These calculated values have been blurred a little, so none is exact

α-germanium, S–In complex (S$_{Ge}$–In$_{Ge}$); approximate HSE06 hybrid DFT; pairing energy (energy released on pairing) for (In$_{Ge}$–S$_{Ge}$)$^{0}$ formed from In$_{Ge}^{1-}$ + S$_{Ge}^{1+}$ 0.86 eV
monoclinic zirconium(IV) oxide [P2$_1$/c], vacancy–Ge complex (V$_{Zr}$–Ge$_{Zr}$); approximate HSE06 hybrid DFT (remark: Ge_Zr–v_Zr(-4) may not be converged; v_Zr can rearrange into a lower defect); pairing energy (energy released on pairing) for (Ge$_{Zr}$–V$_{Zr}$)$^{4-}$ formed from Ge$_{Zr}^{0}$ + V$_{Zr}^{4-}$ 0.39 eV
ferroelectric orthorhombic hafnium(IV) oxide, Y–Ta complex (Y$_{Hf}$–Ta$_{Hf}$); approximate HSE06 hybrid DFT; pairing energy (energy released on pairing) for neutral defects 4.17 eV
alpha-aluminum(III) oxide [R$\bar{3}$c], Ge–Cl complex (Ge$_{Al}$–Cl$_{O}$); approximate HSE06 hybrid DFT (remark: the host may rearrange around Cl_O(-1); some electrons of Ge_Al(-3) may be the host's own); pairing energy (energy released on pairing) for Fermi energy at the conduction band edge 1.54 eV